Estimated by a model fitted to DFT

## LaSn3(111)/Si(111) interface
ML-r²SCAN+rVV10 results
remark: this method failed a lab check: work of separation
W_sep: 2.22 J m⁻²

## BiO2(100)/BaAu2P4(001) interface
ML-r²SCAN+rVV10 results
W_sep: 1.26 J m⁻²

## Rh2P(100)/CdTe(110) interface
ML-r²SCAN+rVV10 results
remark: this method failed a lab check: work of separation
W_sep: 2.36 J m⁻²

## Ca(111)–BaWO4(001) interface
ML-r²SCAN+rVV10 results
remark: this method failed a lab check: a work of adhesion's change between two substrates
W_sep: 0.92 J m⁻²

## Pm-3m Ti3InN(111) on Fd-3m LuIr2(111)
ML-r²SCAN+rVV10 results
W_sep: 5.1 J m⁻²

## Re(0001)–MoB(112) interface
ML-r²SCAN+rVV10 results
remark: this method has passed no lab check, and failed one on pairs that react
W_sep: 4.93 J m⁻²

## Im-3m Ta(110) on Fm-3m Au(110)
ML-r²SCAN+rVV10 results
W_sep: 4.26 J m⁻²

## Bi2Ir2O7(111)/Al(111) interface
ML-r²SCAN+rVV10 results
W_sep: 3.08 J m⁻²

## ScGe2(001)/CuBSe2(101) interface
ML-r²SCAN+rVV10 results
remark: this method failed a lab check: work of separation
W_sep: 1.41 J m⁻²

## NbSi2(0001)/Au(110) interface
ML-r²SCAN+rVV10 results
W_sep: 2.79 J m⁻²

## ZrIr3(110)/RuSi(110) interface
ML-r²SCAN+rVV10 results
remark: this method failed a lab check: work of separation
W_sep: 5.06 J m⁻²

## SiO2(001) (I-42d)/LiCl(100) interface
ML-r²SCAN+rVV10 results
W_sep: 1.04 J m⁻²

## Tb(10-11)/Cs2PbCl6(111) interface
ML-r²SCAN+rVV10 results
remark: this method failed a lab check: work of separation
W_sep: 2.29 J m⁻²

## Sb2S3(101)/K2Pt(110) interface
ML-r²SCAN+rVV10 results
W_sep: 0.99 J m⁻²

## Fm-3m Pd(110) on P4/nmm ZrSiS(001)
ML-r²SCAN+rVV10 results
W_sep: 1.94 J m⁻²

## NaInSe2(10-14)/BeSe(100) interface
ML-r²SCAN+rVV10 results
W_sep: 0.62 J m⁻²

## Pnma GaO2H(100) on Aea2 Si2CN4(100)
ML-r²SCAN+rVV10 results
W_sep: 1.37 J m⁻²

## V3B4(110)/MoP(10-11) interface
ML-r²SCAN+rVV10 results
W_sep: 3.79 J m⁻²

## SmRh(110)/trigonal SiO2(10-10) interface
ML-r²SCAN+rVV10 results
remark: this method failed a lab check: work of separation
W_sep: 3.16 J m⁻²

## LiZnN(110)/ThCu2P2(0001) interface
ML-r²SCAN+rVV10 results
W_sep: 1.32 J m⁻²

## RuAl(110) on TaN-ended TaN(11−21) (ε-TaN structure)
ML-r²SCAN+rVV10 results
remark: this method has passed no lab check, and failed one on pairs that react
W_sep: 3.38 J m⁻²

## TaO2(101)/MgNb2O6(100) interface
ML-r²SCAN+rVV10 results
remark: this method failed a lab check: work of separation
W_sep: 1.64 J m⁻²

## CoPt(001)/PtSb(10-10) interface
ML-r²SCAN+rVV10 results
W_sep: 2.7 J m⁻²

## Pm-3n W(100) on Fd-3m Si(100)
ML-r²SCAN+rVV10 results
remark: this method failed a lab check: work of separation
W_sep: 4.43 J m⁻²

## CoPt(100)/SrHfO3(001) interface
ML-r²SCAN+rVV10 results
remark: this method failed a lab check: work of separation
W_sep: 1.49 J m⁻²

## SrNbO3(100)/PrPt2(110) interface
ML-r²SCAN+rVV10 results
W_sep: 2.75 J m⁻²

## Ru(10-10)/Ba2ZnBi2(110) interface
ML-r²SCAN+rVV10 results
remark: this method failed a lab check: work of separation
W_sep: 1.89 J m⁻²

## TaC(100)/MgTe2(100) interface
ML-r²SCAN+rVV10 results
remark: this method failed a lab check: work of separation
W_sep: 0.82 J m⁻²

## NbO(100)/cubic CdS(110) interface
ML-r²SCAN+rVV10 results
remark: this method failed a lab check: work of separation
W_sep: 1.99 J m⁻²

## Si(111)/NdOCl(001) interface
ML-r²SCAN+rVV10 results
W_sep: 0.57 J m⁻²

## TiAl(101)/KInTe2(100) interface
ML-r²SCAN+rVV10 results
remark: this method failed a lab check: work of separation
W_sep: 1.07 J m⁻²

## In(101)/Nb(100) interface
ML-r²SCAN+rVV10 results
W_sep: 2.88 J m⁻²